Estimates for ideal, clean interfaces

Within ML-predicted r²SCAN+rVV10, a β-Mo<sub>2</sub>N (001)/fcc Pd (111) stack is found to have a work of separation of 3.86 J/m². an orthorhombic IrSi (101)/AuCu3-type TmIn<sub>3</sub> (100) stack was studied in ML-predicted r²SCAN+rVV10, where its work of separation equals 2.59 J/m². an orthorhombic YGe<sub>3</sub> (010)/tetragonal V<sub>8</sub>N (100) stack was studied in ML-predicted r²SCAN+rVV10, where its work of separation equals 4.42 J/m². a bcc Na (100)/rock-salt GdSb (100) stack was studied in ML-predicted r²SCAN+rVV10, where its work of separation equals 0.9 J/m². Within ML-predicted r²SCAN+rVV10, P4/mmm NbRu(101) on Cmcm ZrSi(010) is found to have a work of separation of 3.96 J/m². Within ML-predicted r²SCAN+rVV10, a rhombohedral Ni<sub>3</sub>C (10-14)/tetragonal Sr<sub>4</sub>As<sub>2</sub>O (001) stack (remark: this method failed a lab check: work of separation) is found to have a work of separation of 1.8 J/m². an orthorhombic VB (010)/tetragonal Ti<sub>4</sub>O<sub>5</sub> (101) stack was studied in ML-predicted r²SCAN+rVV10, where its work of separation equals 4.08 J/m². a hexagonal NbAu<sub>2</sub> (10-10)/orthorhombic Mo<sub>2</sub>C (111) stack was studied in ML-predicted r²SCAN+rVV10, where its work of separation equals 4.88 J/m². Within ML-predicted r²SCAN+rVV10, a body-centered tetragonal In (110)/cubic AlAs (110) stack (remark: this method failed a lab check: work of separation) is found to have a work of separation of 0.92 J/m². Within ML-predicted r²SCAN+rVV10, the Ca (111)/HfO<sub>2</sub> (001) (baddeleyite type) interface (remark: this method failed a lab check: a work of adhesion's change between two substrates) is found to have a work of separation of 1.75 J/m². a cubic MgPd (100)/tetragonal AlInP<sub>2</sub> (100) [zincblende (110)] stack was studied in ML-predicted r²SCAN+rVV10 (remark: this method failed a lab check: work of separation), where its work of separation equals 2.42 J/m². Pd(001) on KMgF3(110) (cubic perovskite structure) was studied in ML-predicted r²SCAN+rVV10 (remark: this method failed a lab check: a work of adhesion's change between two substrates), where its work of separation equals 0.59 J/m². Within ML-predicted r²SCAN+rVV10, a tetragonal V<sub>3</sub>B<sub>2</sub> (100)/α-BiTaO<sub>4</sub> (010) stack (remark: this method failed a lab check: work of separation) is found to have a work of separation of 2.26 J/m². a hexagonal MoC (10-10)/orthorhombic Ag<sub>2</sub>SO<sub>4</sub> (011) stack was studied in ML-predicted r²SCAN+rVV10 (remark: this method failed a lab check: work of separation), where its work of separation equals 1.44 J/m². Within ML-predicted r²SCAN+rVV10, a zircon-type CaCrO<sub>4</sub> (100)/rhombohedral KHoS<sub>2</sub> (10-14) stack is found to have a work of separation of 0.53 J/m². Within ML-predicted r²SCAN+rVV10, a cubic LaPt<sub>2</sub> (110)/D022 NbGa<sub>3</sub> (112) stack is found to have a work of separation of 2.78 J/m². Within ML-predicted r²SCAN+rVV10, a tetragonal Ta<sub>2</sub>Si (112)/rhombohedral YOF (0001) stack (remark: this method failed a lab check: work of separation) is found to have a work of separation of 0.8 J/m². Within ML-predicted r²SCAN+rVV10, Fm-3m Cu(111) on P63/mcm Nb5N6(0001) is found to have a work of separation of 2.29 J/m². Within ML-predicted r²SCAN+rVV10, an orthorhombic Ti<sub>9</sub>Se<sub>2</sub> (010)/fcc Cu (100) stack is found to have a work of separation of 2.39 J/m². Within ML-predicted r²SCAN+rVV10, the Ni (001)/rock salt-structured LiCl (001) interface (remark: this method failed a lab check: a work of adhesion's change between two substrates) is found to have a work of separation of 0.61 J/m². a cubic Na<sub>2</sub>S (111)/cubic K<sub>2</sub>O (111) stack was studied in ML-predicted r²SCAN+rVV10, where its work of separation equals 0.71 J/m². an orthorhombic PtSi (101)/tetragonal Ir<sub>3</sub>Si (110) stack was studied in ML-predicted r²SCAN+rVV10, where its work of separation equals 4.26 J/m². a tetragonal MnIr (112)/tetragonal Bi<sub>2</sub>O<sub>2</sub>Te (103) stack was studied in ML-predicted r²SCAN+rVV10 (remark: this method failed a lab check: work of separation), where its work of separation equals 1.88 J/m². Within ML-predicted r²SCAN+rVV10, a cubic Fe<sub>4</sub>N (111)/orthorhombic RuGa<sub>2</sub> (001) stack (remark: this method failed a lab check: work of separation) is found to have a work of separation of 3.99 J/m². Within ML-predicted r²SCAN+rVV10, a TiO<sub>2</sub> (100) (P4<sub>2</sub>/mnm)/cubic BP (100) stack is found to have a work of separation of 2.13 J/m². an orthorhombic Ni<sub>2</sub>Ge (100)/tetragonal TaO<sub>2</sub> (110) stack was studied in ML-predicted r²SCAN+rVV10, where its work of separation equals 1.55 J/m². Within ML-predicted r²SCAN+rVV10, a trigonal Co<sub>2</sub>AlSi<sub>2</sub> (0001)/cubic ZnSe (111)A stack (remark: this method failed a lab check: work of separation) is found to have a work of separation of 1.01 J/m². Within ML-predicted r²SCAN+rVV10, a cubic Li<sub>2</sub>S (111)/tetragonal AgAlSe<sub>2</sub> (110) stack is found to have a work of separation of 0.32 J/m². Within ML-predicted r²SCAN+rVV10, an orthorhombic ScAlN<sub>2</sub> (110) [wurtzite (10-10)]/skutterudite IrAs<sub>3</sub> (110) stack is found to have a work of separation of 1.52 J/m². Within ML-predicted r²SCAN+rVV10, a monoclinic Ba<sub>2</sub>Bi<sub>2</sub>O<sub>5</sub> (100)/zircon-type CaCrO<sub>4</sub> (100) stack is found to have a work of separation of 0.64 J/m². a bcc K (111)/fcc Rh (100) stack was studied in ML-predicted r²SCAN+rVV10, where its work of separation equals 1.46 J/m². Cmcm NiB(111) on I4/mcm Ta2Si(112) was studied in ML-predicted r²SCAN+rVV10, where its work of separation equals 4.16 J/m².